These calculated values have been blurred a little, so none is exact

approximate HSE06 gives the complex formed by an O-for-N substitution and a native N interstitial in gallium nitride (GaN) (remark: the host may rearrange around O_N–N_i(+1)) a binding energy Eb ((O_{N}–N_{i})^1+ formed from O_{N}^1+ + N_{i}^0, positive if bound) of 0.48 eV.
approximate HSE06 predicts that N on C's site next to N on C's site in 4H-SiC in P63mc (remark: N_C–N_C(+1) may not be converged) has a binding energy Eb ((N_{C}–N_{C})^1+ formed from N_{C}^1+ + N_{C}^1+ + e⁻, positive if bound) of -0.01 eV.
approximate HSE06 predicts that the complex formed by an Al-for-Y substitution and a F-for-O substitution in bixbyite Y2O3 has a (2+/1+) level's depth below the conduction band minimum of 5.97 eV.
approximate HSE06 predicts that Al on Si's site next to C on Si's site in diamond cubic Si in Fd-3m has a binding energy Eb (EF at midgap, positive if bound) of 0.77 eV.
approximate HSE06 gives the complex formed by a Sc-for-Hf substitution and an O vacancy in polar orthorhombic HfO2 in Pca21, no. 29 a binding energy Eb ((Sc_{Hf}–V_{O})^2+ formed from Sc_{Hf}^0 + V_{O}^2+, positive if bound) of 0.21 eV.
approximate HSE06 gives the complex formed by a Li-for-Al substitution and H at an interstitial site in aluminum nitride (AlN) a binding energy Eb (neutral defects, positive if bound) of 5.16 eV.
approximate HSE06 gives Y on Zr's site next to a vacancy of O in monoclinic ZrO2 in P21/c a (0/1-) level relative to the valence band maximum of 5.05 eV.
approximate r2SCAN predicts that diffusion of the Au_{Ir}-V_{Ir} complex in Ir has a migration barrier for 3D percolation of 2.75 eV.
approximate HSE06 gives the complex formed by a F-for-O substitution and a Zn-for-Al substitution in sapphire (Al2O3) a binding energy Eb (neutral defects, positive if bound) of 8.6 eV.
approximate HSE06 gives C_{i} diffusion in Ge (net charge 0, unpaired electrons: 2) a migration barrier for 3D percolation of 0.53 eV.
approximate HSE06 predicts that Li on Ga's site next to Sn on Ga's site in β-Ga2O3 in C2/m has a binding energy Eb ((Li_{Ga}–Sn_{Ga})^2+ formed from Li_{Ga}^1+ + Sn_{Ga}^1+, positive if bound) of -0.26 eV.
approximate HSE06 gives the complex formed by a F-for-O substitution and a Sn vacancy in rutile SnO2 (remark: F_O–v_Sn(+2) can rearrange into a lower defect; the host may rearrange around F_O–v_Sn(+2); a lower state of F_O–v_Sn(+2) may be missing; the host may rearrange around F_O–v_Sn(+1); F_O–v_Sn can rearrange into a lower defect) a (2+/1+) level relative to the valence band maximum of 1.31 eV.
approximate HSE06 gives O on N's site next to Si on B's site in h-BN in P63/mmc (remark: O_N–Si_B(-2) may not be converged) a (0/2-) level relative to the valence band maximum of 5.52 eV.
approximate HSE06 predicts that the complex formed by a Hf-for-In substitution and a Mg-for-Zn substitution in indium gallium zinc oxide (InGaZnO4) in P2/m, no. 10 (compositionally ordered alloy) has a binding energy Eb (neutral defects, positive if bound) of 0.43 eV.
approximate HSE06 gives F migration by the vacancy mechanism in ZrSiO4 in I41/amd (zircon-type, on O's site, paired with a vacancy of O, charge +3) (remark: The r2SCAN search in 324 sites also met a path whose top is at only about 2.3 eV) a migration barrier for 3D percolation of 3.05 eV.
approximate HSE06 predicts that Ta on Mo's site next to a vacancy of S in 2H-MoS2 in P63/mmc has a binding energy Eb (EF at midgap, positive if bound) of 0.27 eV.